At the ML-r²SCAN+rVV10 level, TaSn3Pb9Au3 (Immm) shows a shear elastic modulus of 14.4 GPa.
According to ML-r²SCAN+rVV10 with HSE06 band edges, Cu(001) in contact with Ca-terminated CaTiO3(010) has a Schottky barrier height for electrons of 0.96 eV.
According to ML-r²SCAN with HSE06 band edges, the V2Ga5/Si(110) interface, with segregated Ba (remark: this method failed a lab check) has a Schottky barrier height for electrons of 0.41 eV.
According to ML-r²SCAN+rVV10, amorphous Al0.53Hf0.47O0.565N0.78 (remark: a learned potential made the glass) has a Young modulus of 174 GPa.
At the ML-HSE06 with spin–orbit coupling level, the junction between Hg0.125Zn0.875Te and In0.875Al0.125As0.5625P0.4375, pseudomorphic on InP(001) (remark: this method failed a lab check) shows a ΔE_c (In0.875Al0.125As0.5625P0.4375 relative to Hg0.125Zn0.875Te) of -1.01 eV.
At the ML-HSE06+D3 level, SrK2GeS4 (P3221) shows an estimated bandgap energy of 3.79 eV.
According to ML-r²SCAN, Rh3Cu2Ga5 (R-3m) has a bulk elastic modulus of 169 GPa.
At the ML-r²SCAN level, ordered TiGe0.5Si1.5 (Pmmn) shows an average linear thermal expansion coefficient at 300 K of 9.7 ppm/K.
At the ML-r²SCAN+rVV10 level, the B(01-12) (R-3m)/AlN(10-10) (P63mc) interface (remark: this method failed a lab check) shows a work per unit area to separate the interface into two free surfaces of 3.26 J m-2.
At the ML-HSE level, Mo on Sn's site in TiSnO3 (P21/m) (remark: further charges may be stable) shows a (0/+1) CTL above the VBM of 1.86 eV.
According to ML-HSE, NiSO4 (Cmcm) has a high-frequency dielectric constant ε_∞ of 3.01.
According to ML-r²SCAN, CaMg31N32 (Pm-3m) has an enthalpy of formation of -0.70 eV/atom.
At the ML-r²SCAN+rVV10 level, the PaN(110) (Fm-3m)/BaO(100) (Fm-3m) interface (remark: this method failed a lab check) shows a work per unit area to separate the interface into two free surfaces of 1.33 J m-2.
At the ML-r²SCAN+rVV10 level, TiN(001) in contact with C49-structured TiSi2(001) (remark: this method failed a lab check) shows a reversible work per unit area to separate the interface into two free surfaces of 1.74 J m-2.
According to ML-HSE06 with spin–orbit coupling, the junction between In0.125Al0.6875Ga0.1875N and Mg0.3125Zn0.6875O, pseudomorphic on Al0.625Ga0.375N(0001) (remark: this method failed a lab check) has a ΔE_c (Mg0.3125Zn0.6875O relative to In0.125Al0.6875Ga0.1875N) of -0.34 eV.
At the ML-r²SCAN level, Ag2Cr3TaSe8 (R-3m) shows an enthalpy of formation of -0.70 eV/atom.
At the ML-r²SCAN level, a crystalline HfWC2 gate on amorphous SiO2 (remark: a learned potential made the glass; this method failed a lab check) shows an EWF of 3.88 eV.
At the ML-r²SCAN level, Ba2GaPtN (P4/mmm) shows an enthalpy of formation of -0.67 eV/atom.
At the ML-r²SCAN+U level, Co3(PO3)3·Li2O (P-1) shows an estimated bandgap energy of 3.43 eV.
At the ML-r²SCAN level, the (100) surface of Cu4Ge2S3O3 (P1) shows an ionization potential (IP) of 5.22 eV.
According to ML-r²SCAN, HfSn3Te2PbO14 (P21/c) has a high-frequency dielectric constant ε_∞ of 4.63.
According to ML-HSE, PbMg2GeN4 (Pmn21) has an estimated bandgap energy of 1.92 eV.
According to an ML model of a dielectric-dependent hybrid with spin–orbit coupling, the junction between PbTi0.25Ge0.75O3 and LaScO3, pseudomorphic on LaGaO3(001) (remark: this method failed a lab check) has a ΔE_c (LaScO3 relative to PbTi0.25Ge0.75O3) of 2.69 eV.
According to ML-r²SCAN with HSE06 band edges, Se at the As position (Se_As) in CaGa2As2 (R-3m) (remark: further charges may be stable) has a (0/+1) CTL above the VBM of 0.38 eV.